# Approximate values from a learned model for real and hypothetical materials (not calculations)

Within ML-r²SCAN with HSE06 band edges, Y_Sb in monoclinic O9Sb3ScW in C2/c, #15 (in the growth regime where the defect forms most readily) (remark: further charges may be stable) is found to have a formation energy with Fermi level in mid gap of 1.1 eV.
eveite (AsHMn2O5) (T/K = 300) was studied in ML-r²SCAN+U, where its isotopically pure lattice thermal conductivity equals 2.9 W/(m K).
Within ML-r²SCAN with HSE06 band edges, PtGe on AlN(000-1) (remark: this method failed a lab check) is found to have an electron barrier of 2.8 eV.
Within ML-r2SCAN meta-GGA, a (100)-oriented surface of tetragonal Al4FePd3 in P4/mmm, #123 is found to have a work function of 4.5 eV.
Within ML-r2SCAN meta-GGA, amorphous gallium-antimony-boron-sulfur (12 at.% Ga, 37 at.% Sb, 6 at.% B and 45 at.% S) (remark: a learned potential made the glass) is found to have a static dielectric constant of 21.
monolayer PtS2 on Ta(111) was studied in ML-r²SCAN+rVV10, where its unrelaxed work of separation equals 6.7 J/m².
W3Ta on amorphous SiO2 was studied in ML-r2SCAN meta-GGA (remark: a learned potential made the glass; this method failed a lab check), where its effective work function equals 4.1 eV.
A (0001)-oriented surface of trigonal O6OsSrTe in P312, #149 was studied in ML-r²SCAN+U, where its surface energy equals 0.8 J/m².
Within ML-HSE06 + spin-orbit coupling, ZnS0.625Te0.375/AlAs on GaAs(001) (remark: this method failed a lab check) is found to have an electron barrier from the first layer into the second of 0.0 eV.
A (01-12)-oriented surface of rhombohedral Al2BaO6Zr in R-3c, #167 (from the bulk band edges) was studied in ML-HSE06 hybrid DFT, where its ionization potential equals 6.8 eV.
Within ML-r2SCAN meta-GGA, a (121)-oriented surface of orthorhombic BiS3Sc in Pnma, #62 is found to have an ionization potential of 6.0 eV.
Within ML-r2SCAN meta-GGA, Tl2PaTaO6 in Fm-3m is found to have a mean electron mass of 6 electron masses.
Within ML-r²SCAN+U, orthorhombic Ba4CrLaO15Ti4 in Cmmm, #65 is found to have a bulk modulus of 175 GPa.
A dilute Ge impurity in tetragonal gallium in I4/mmm, #139 was studied in ML-r2SCAN meta-GGA, where its heat of solution from its element equals 0.6 eV.
In0.3125Ga0.6875As0.375Sb0.625/In0.3125Al0.6875As0.9375Sb0.0625 on InP(001) was studied in ML-HSE06 + spin-orbit coupling (remark: this method failed a lab check), where its hole barrier from the first layer into the second equals 0.9 eV.
monoclinic Cl6PbSn2 in P21/c, #14 was studied in ML-r²SCAN+rVV10, where its hole mass equals 2.1 m_e.
Within ML-r²SCAN+rVV10 with HSE06 band edges, a vacancy-ordered double perovskite Cs2ZrCl6(111)/TiO2(110) [P42/mnm] junction is found to have a valence offset (film less substrate) of 0.1 eV.
amorphous As23Ga12Ge9Te37Se19 was studied in an ML model of a learned potential, where its density equals 5.0 g/cm³.
Within ML-r²SCAN+rVV10, the carbon–nitrogen anti-site defect pair in orthorhombic zinc dicyanamide in Pnma, #62 (charge: 0) is found to have an energy to exchange two nearby atoms of 2.1 eV.
Within ML-r2SCAN meta-GGA, a-(Lu0.88Sc0.12)2O3 (remark: a learned potential made the glass) is found to have a static dielectric constant of 16.
Within ML-r²SCAN+U, triclinic Co3FeMg2NbO10 in P-1, #2 is found to have a mean electron mass of 7 electron masses.
Within ML-r²SCAN+rVV10 with HSE06 band edges, the tetragonal Hf3Ge2(100)/orthorhombic SrV2O6(001) interface (remark: this method failed a lab check) is found to have an electron barrier of 0.6 eV.
A (10-14)-oriented surface of rhombohedral Ca3Ir2O9 in R-3c, #167 was studied in ML-r2SCAN meta-GGA, where its surface energy equals 0.7 J/m².
tetragonal Lu4O36P9Ta3 in P4cc, #103 was studied in ML-HSE06 hybrid DFT, where its estimated band gap equals 5.2 eV.
Sr dissolved in Cu at 400 K was studied in ML-r2SCAN meta-GGA, where its free energy of segregation to grain boundaries equals -2.0 eV.
Within ML-r2SCAN meta-GGA, orthorhombic Hf5Mn6Sc in Immm, #71 is found to have a plasma frequency of 3.8 eV.
Within ML-r²SCAN+U, Gd2VO5 in Pna21 is found to have a hole mass of 10 m_e.
Within ML-r2SCAN meta-GGA, neutral V_O in rhombohedral B4BaO12Sc3 in R32, #155 (O-rich) is found to have a defect formation energy of 0.2 eV.
hexagonal rubidium hexafluorogermanate in P63mc, #186 was studied in ML-HSE06 hybrid DFT, where its electronic permittivity equals 2.0.
Within ML-r2SCAN meta-GGA, monoclinic HfNiP4 in P2/m, #10 is found to have a plasma frequency of 3.1 eV.
orthorhombic FNaO2Te in Pnma, #62 was studied in ML-r2SCAN meta-GGA (remark: without LO-TO splitting), where its top optical phonon equals 788 cm⁻¹.
Within ML-r²SCAN with HSE06's shift, a-Si15.8Hf13In5.5O65.8 (remark: a learned potential made the glass; this method failed a lab check) is found to have an estimated Tauc gap of 5.1 eV.